Mg2La in contact with zinc oxide (0001) by ML-r²SCAN → energy per unit interface area -6.99 J m⁻²
WIr3 on GaP(110) by ML-r²SCAN → energy per unit interface area 1.24 J m⁻²
iridium ditelluride in contact with indium arsenide (001) by ML-r²SCAN → energy per unit interface area 0.66 J m⁻²
ScCu in contact with cadmium selenide (10-10) by ML-r²SCAN → energy per unit interface area -1.30 J m⁻²
Pd5B2 in contact with β-Ga2O3(001) by ML-r²SCAN → energy per unit interface area 1.29 J m⁻²
ScZn in contact with silicon(110) by ML-r²SCAN → energy per unit interface area -0.13 J m⁻²
WRh3 in contact with InAlP2(001) by ML-r²SCAN → energy per unit interface area 0.20 J m⁻²
Ni4B3 on Si(110) by ML-r²SCAN → energy per unit interface area 0.54 J m⁻²